Estimates, from a fitted model

For each compound: ML-estimated band gap energy [eV]; ML-estimated enthalpy of formation [eV per atom]; ML-estimated thermal conductivity k [W/(m K)]; ML-estimated bulk modulus [GPa]; ML-estimated highest phonon frequency [THz]
LiPdI2Br: 1.31 -0.76 1.00 17 10
potassium lithium antimonide (KLi2Sb) (Fm-3m): 1.53 -0.65 2.64 24 8.8
SeSi (P-6m2): 1.39 -0.44 10.4 25 14
Cs1.95Pb0.05NaInCl6: 4.27 -1.96 0.74 22 8.8
AgV2Br3O13: 2.00 -0.64 1.12 31 29
Li2Ga2GeS5.64Se0.36: 3.46 -1.00 2.49 37 14
lanthanum indium copper telluride (La4In8Cu4Te21): 0.67 -0.75 0.60 35 5.7
Ba3ZnIrO6: 0.82 -2.29 1.52 110 19
Ag2GeAs2: 0.49 0.00 4.34 70 7.8
lutetium chromium nitride (LuCrN3): 1.28 -0.96 8.4 130 27
NaPS3: 2.83 -0.71 1.56 17 18
Ca0.3Co2.7TeO6: 2.37 -1.48 3.40 160 22
strontium titanium nitride (SrTi7N10): 1.12 -1.59 5.1 200 24
YI2.55S0.45: 3.04 -1.62 1.04 17 9.5
KSb3Se5: 1.28 -0.46 0.76 22 6.7
Rb0.97K0.03SbTe2: 0.49 -0.56 0.61 22 4.9
strontium thulium indium telluride (Sr2TmInTe5): 1.39 -1.39 0.69 33 6.0
cobalt nickel oxide (Co2.76Ni0.24O4): 1.38 -1.33 8.2 220 20
TmIn3B4O12: 4.89 -2.58 4.56 160 41
indium nickel tantalum oxide (In0.86Ni0.14TaO4): 4.40 -2.62 4.28 200 26
scandium bromide (ScBr3): 3.95 -1.99 1.70 15 8.5
potassium praseodymium niobium oxide (KPr2NbO6): 4.08 -3.25 1.61 90 23
In2FeS3.48Se0.52: 1.28 -0.69 2.06 52 11
CsNbSO6: 3.67 -2.23 1.50 36 38